Estimates for ideal, clean interfaces

Pm-3n Mo3Ga(100) on R-3 Mo3Te4(10-11) was studied in ML-estimated r2SCAN+rVV10, where its work of separation equals 2.38 J/m².
Within ML-estimated r2SCAN+rVV10, SrHg (100) on Ta₂C (011̄1) is found to have a work of separation of 1.93 J/m².
Ta₃Al₂C (100) on NdZn (100) was studied in ML-estimated r2SCAN+rVV10, where its work of separation equals 3.45 J/m².
Within ML-estimated r2SCAN+rVV10, Pm-3m LaB6(111) on Pm-3m LuMg(111) is found to have a work of separation of 2.03 J/m².